# Values estimated by a neural network for real and hypothetical materials (not calculations)

1. amorphous silicon lanthanum potassium magnesium oxide (Si₀.₆₁La₀.₂₉K₀.₀₆Mg₀.₀₄O₁.₇₂₅): ML-r2SCAN+rVV10 (remark: a learned potential made the glass) Young's modulus 68 GPa